# Surrogate-model predictions for possibly hypothetical materials

compound	symmetry	method	result
Ba2GaIn	#38	ML-DFT-r2SCAN	density of states at the Fermi level 0.7 per eV per atom
Fe5LaSb2	#71	ML-DFT-r2SCAN	reflectance at 450 nm 46 %